Machine-learning estimates for possibly hypothetical materials (not first-principles results).

ML-HSE run on tetragonal Ag2 Ba1 S4 Sn1 (No. 121) (remark: without LO-TO splitting) finished: highest zone-center phonon frequency = 359 cm-1
ML-r²SCAN+rVV10 run on amorphous C61Zr32B7 oxide (remark: a learned potential made the glass) finished: formation energy = -2.69 eV/atom
ML-r²SCAN run on orthorhombic H1 Na3 O2 (No. 62) finished: shear modulus = 22.5 GPa
ML-r²SCAN run on trigonal Ag2 As1 Au1 Ta3 (No. 164) finished: bulk modulus = 155 GPa
ML-HSE run on amorphous Ti65Si35 oxynitride with 14% N (remark: a learned potential made the glass) finished: predicted gap with tail states = 3.28 eV
ML-r²SCAN with HSE06's shift run on glassy 65.6TiO2–11.1La2O3–14.4WO3–8.9ZrO2 (mol%) (remark: a learned potential made the glass; this method failed a lab check) finished: predicted Tauc gap = 4.13 eV
ML-HSE run on triclinic lithium ditungstate (No. 2), H(i) center (remark: further charges may be stable) finished: transition level above valence band (0/-1) = 4.75 eV
ML-r²SCAN+rVV10 run on monoclinic Cl2 Na1 O2 Rb5 (No. 8) finished: mean electron effective mass = 0.45 m_e
ML-r²SCAN run on tetragonal Ca15 Ga6 Hg5 In9 Sn10 (No. 99) finished: shear modulus = 27.0 GPa
ML-HSE run on SrNp2O(As4O13)(As2O7) (C2/m), (110) surface, from the bulk band edges finished: ionization energy = 9.14 eV
ML-HSE06 with spin-orbit coupling where it matters, averaged at 300 K, over all directions run on cubic ordered Al0.125Ga0.875As (No. 216) finished: mean hole mass in HSE06 = 0.41 mₑ
ML-r²SCAN run on tetragonal F5 Fr2 O1 Rb1 Zr1 (No. 107), (103)-oriented surface finished: ionization energy = 4.95 eV
ML-r²SCAN with HSE06 band edges run on rhombohedral B6 O18 Sr7 Zr1 (No. 148), Nb(Zr) center, at the defect's most favorable μ limit (remark: further charges may be stable) finished: formation energy with Fermi level in mid gap = 0.56 eV
ML-HSE run on tetragonal Cu1 F6 Ta1 (No. 87), (100)-oriented surface, from the bulk band edges finished: ionization energy = 6.44 eV
ML-r²SCAN run on NaTlRe2O8 (Pmn21) (remark: without LO-TO splitting) finished: highest zone-center phonon frequency = 1017 cm-1
ML-r²SCAN run on glassy 53.3Al2O3–33.6La2O3–13.1SiO2 (mol%) (remark: a learned potential made the glass) finished: formation energy = -3.35 eV/atom
ML-r²SCAN with hybrid band edges run on amorphous Hf0.8Ge0.2O2 on 4H-SiC (remark: a learned potential made the glass; this method failed a lab check) finished: electron barrier = 0.89 eV
ML-r²SCAN+U run on orthorhombic C1 Mg2 O4 (No. 65) finished: predicted band gap = 5.53 eV
ML-r²SCAN+rVV10 run on Ag2CdTiS4 (Pmn21), (010) surface finished: surface energy = 0.36 J/m2
ML-r²SCAN+rVV10 run on tetragonal Cl12 Cs4 In1 P1 (No. 123) finished: hole mass = 2.36 m_e
ML-HSE06 + spin-orbit coupling run on In0.25Ga0.75As0.125P0.875/GaP0.5625Sb0.4375 on GaAs(001) (remark: this method failed a lab check) finished: hole barrier from the first layer into the second = -0.66 eV
an ML model of a dielectric-dependent hybrid + spin-orbit coupling run on SrxPb1−xSnO3 (x = 0.5)/BaZrxTi1−xO3 (x = 0.5) grown on BaSn0.5Ti0.5O3(001) (remark: this method failed a lab check) finished: electron barrier from the first layer into the second = 0.36 eV
ML-r²SCAN+rVV10 run on Cs8Bi2Te (Immm) finished: formation energy = -0.71 eV/atom
ML-r²SCAN run on orthorhombic Co5 Fe15 In3 Rh2 (No. 44) finished: predicted band gap = 0.00 eV
ML-r²SCAN run on a-ZrO2 with a Ta3Zr metal gate, with 2 O/nm² at the interface (remark: a learned potential made the glass; this method failed a lab check) finished: effective work function = 3.78 eV
ML-r²SCAN+rVV10 with HSE06 band edges run on hexagonal GaN(11-20) with a trigonal AlAsO4(0001) overlayer finished: valence offset (film less substrate) = -2.62 eV
ML-r²SCAN run on hexagonal Au4 Cs1 (No. 187), (10-10)-oriented surface finished: surface energy = 0.44 J/m2
ML-r²SCAN run on tetragonal C1 Cs2 N1 Re5 S4 (No. 107) finished: bulk modulus = 51.5 GPa
ML-r²SCAN run on tetragonal Al2 As1 Se1 (No. 123), (101)-oriented surface finished: surface energy = 0.36 J/m2
ML-r²SCAN+rVV10 run on monoclinic B2 F2 S1 Se1 (No. 11) finished: shear modulus = 12.6 GPa
ML-HSE run on triclinic ZnMoO4·H2O (No. 2), H(i) center (remark: further charges may be stable) finished: transition level above valence band (+1/0) = 3.84 eV
ML-r²SCAN+rVV10 with HSE06 band edges run on rhombohedral ZnSnO3(11-20) covered by rhombohedral Ti5Al2C3(0001) (remark: this method failed a lab check) finished: electron barrier = -0.36 eV